Q: What does ML-DFT-HSE06 give for La2PdZrSe5 (Cmc21)?
A: The estimated band gap is 0.20 eV.

Task: estimate the ML-DFT-r2SCAN result for a (213)-oriented tetragonal CdGeN2 surface (I-42d, tetragonal) (from the bulk band edges).
Answer: ionisation energy 6.01 eV

Task: estimate the ML-DFT-HSE06 result for a (100)-oriented cubic ZnTa2N4 surface (Fd-3m, cubic) (from the bulk band edges).
Answer: ionisation energy 5.71 eV

Q: What does ML-DFT-r2SCAN give for amorphous Ta75Hf25 (remark: a learned potential made the glass)?
A: The density (d) is 15.24 g/cc.

Task: estimate the ML-PBEsol + SOC result for hexagonal ScZr2Ga6 (P6/mmm, hexagonal).
Answer: ρ(300 K) 30.8 μΩ cm

Q: What does ML-DFT-r2SCAN give for orthorhombic HfTa5Ni2Mo3W (Fmmm, orthorhombic)?
A: The plasma energy is 3.82 eV.

Task: estimate the ML model of the study of a defect (r²SCAN+rVV10, against HSE06's band edges) result for Tm on Mg's site in MgHgSeTe (R3m) (remark: further charges may be stable).
Answer: E_f(defect) at EF = (EV + EC)/2 for the most favorable chemical potentials 0.81 eV

Q: What does ML-r²SCAN+rVV10 give for trigonal NaCaBiBr6 (P-31c, trigonal)?
A: The E_f is -1.53 eV atom⁻¹.

Task: estimate the ML-DFT-HSE06 result for the (100) surface plane of orthorhombic BaBiO(IrO3) (Pnma, orthorhombic) (from the bulk band edges).
Answer: ionisation energy 3.78 eV

Q: What does ML-r²SCAN+rVV10 with HSE06 band edges give for Cmcm HfSi2(010) on Fm-3m SrO(100) (remark: this method failed a lab check)?
A: The n-type SBH is 0.74 eV.

Q: What does ML-r²SCAN+U give for orthorhombic Sr24Ge7SiO40 (Imm2, orthorhombic)?
A: The E_f is -2.90 eV atom⁻¹.

Task: estimate the ML-r²SCAN with HSE06 band edges result for the Ti3Cu4–6H-SiC(0001) interface (remark: this method failed a lab check).
Answer: n-type SBH 0.94 eV